# Surrogate-model predictions

When monoclinic RbTi(HF2)F4 (C2/c, monoclinic) is calculated with ML-HSEsol, the estimated bandgap energy is 7.2 eV.